Surrogate-model predictions

| crystal | theory | remark | result |
|---|---|---|---|
| YCo5(0001) [P6/mmm]/MgPSe3(0001) [R-3] interface | ML-predicted r²SCAN+rVV10 | this method failed a lab check: work of separation | interface separation energy 1.79 J/m² |
| NbB2(0001) [P6/mmm]/MoGe2(001) [Pnma] interface | ML-predicted r²SCAN+rVV10 | - | interface separation energy 4.45 J/m² |
| I41/amd Mg2NF(101) on C2/c LaNbO4(010) | ML-predicted r²SCAN+rVV10 | - | interface separation energy 0.95 J/m² |
| Pd4S(100) [P-42_1c]/FeNi3(111) [Pm-3m] interface | ML-predicted r²SCAN+rVV10 | - | interface separation energy 3.46 J/m² |
| CoSi(110) [P2_13]/TiB(001) [Pnma] interface | ML-predicted r²SCAN+rVV10 | - | interface separation energy 4.44 J/m² |
| AlP(110) [F-43m]/Sb2S3(101) [Pnma] interface | ML-predicted r²SCAN+rVV10 | - | interface separation energy 0.94 J/m² |
| Ga2Te5(101) [I4/m]/TlInS2(10-12) [P6_3/mmc] interface | ML-predicted r²SCAN+rVV10 | - | interface separation energy 0.44 J/m² |
| Al(111)/V-ended V3Si(111) | ML-predicted r²SCAN+rVV10 | this method has passed no lab check, and failed one on pairs that react | work of interfacial separation per unit area 3.42 J/m² |
| CaGeN2(110) [I-42d]/SrMoO4(112) [I4_1/a] interface | ML-predicted r²SCAN+rVV10 | - | interface separation energy 1.01 J/m² |
| SnO2(101) [P4_2/mnm]/LaOS(110) [Cmce] interface | ML-predicted r²SCAN+rVV10 | - | interface separation energy 1.17 J/m² |
| NbAs2(001) [C2/m]/NdCd(111) [Pm-3m] interface | ML-predicted r²SCAN+rVV10 | - | interface separation energy 3.3 J/m² |
| IrF3(10-14) [R-3c]/BN(110) [F-43m] interface | ML-predicted r²SCAN+rVV10 | - | interface separation energy 2.87 J/m² |
| TaN(11-20) [P-6m2]/Rb2Te(111) [Fm-3m] interface | ML-predicted r²SCAN+rVV10 | this method failed a lab check: work of separation | interface separation energy 1.12 J/m² |
| VN(100) [Fm-3m]/IrP3(100) [Im-3] interface | ML-predicted r²SCAN+rVV10 | this method failed a lab check: work of separation | interface separation energy 1.25 J/m² |
| P6/mmm LaGa2(0001) on Fm-3m SrSe(100) | ML-predicted r²SCAN+rVV10 | this method failed a lab check: work of separation | interface separation energy 0.76 J/m² |
| Mo3Ge(100) [Pm-3n]/LiZnN(100) [F-43m] interface | ML-predicted r²SCAN+rVV10 | this method failed a lab check: work of separation | interface separation energy 3.27 J/m² |
| TiS2(0001) [P-3m1]/NaBr(100) [Fm-3m] interface | ML-predicted r²SCAN+rVV10 | - | interface separation energy 0.24 J/m² |
| Gd2BiO2(101) [I4/mmm]/PbTiO3(100) [P4mm] interface | ML-predicted r²SCAN+rVV10 | this method failed a lab check: work of separation | interface separation energy 2.07 J/m² |
| Re(0001) [P6_3/mmc]/BaMoO4(101) [I4_1/a] interface | ML-predicted r²SCAN+rVV10 | this method failed a lab check: work of separation | interface separation energy 0.81 J/m² |
| Sr(10-11) [P6_3/mmc]/Nb2GaC(0001) [P6_3/mmc] interface | ML-predicted r²SCAN+rVV10 | - | interface separation energy 1.96 J/m² |
| C2/m NbSb2(20-1) on R-3m Bi2Te2Se(0001) | ML-predicted r²SCAN+rVV10 | this method failed a lab check: work of separation | interface separation energy 0.37 J/m² |
| Na2PtO2(001) [Immm]/BaTiO3(010) [Amm2] interface | ML-predicted r²SCAN+rVV10 | - | interface separation energy 0.7 J/m² |
| Pnnm CuSe2(101) on Pm-3m AuZn(110) | ML-predicted r²SCAN+rVV10 | - | interface separation energy 0.97 J/m² |
| P63/mmc CrSb(0001) on Pm-3m TiRu(110) | ML-predicted r²SCAN+rVV10 | - | interface separation energy 2.62 J/m² |
| W2B(211) [I4/mcm]/Na(100) [Im-3m] interface | ML-predicted r²SCAN+rVV10 | - | interface separation energy 1.41 J/m² |
| TiRe(100) [Pm-3m]/Cu2SiSe3(010) [Cc] interface | ML-predicted r²SCAN+rVV10 | this method failed a lab check: work of separation | interface separation energy 3.45 J/m² |
| Ccce AuSn4(010) on C2/c BiO2(11-1) | ML-predicted r²SCAN+rVV10 | this method failed a lab check: work of separation | interface separation energy 1.43 J/m² |
| ScAl3(100) [Pm-3m]/Nb3B2(100) [P4/mbm] interface | ML-predicted r²SCAN+rVV10 | - | interface separation energy 3.76 J/m² |
| Ca3BiN(110) [Pm-3m]/BaZrO3(110) [Pm-3m] interface | ML-predicted r²SCAN+rVV10 | - | interface separation energy 0.69 J/m² |
| Ni3Si(110) [Pm-3m]/SrMg2N2(10-11) [P-3m1] interface | ML-predicted r²SCAN+rVV10 | this method failed a lab check: work of separation | interface separation energy 1.95 J/m² |
| P42/mnm IrO2(110) on P4/nmm Ta2Se(001) | ML-predicted r²SCAN+rVV10 | - | interface separation energy 0.69 J/m² |
| Zr3O(10-11) [R-3c]/SrPd2(100) [Fd-3m] interface | ML-predicted r²SCAN+rVV10 | - | interface separation energy 2.94 J/m² |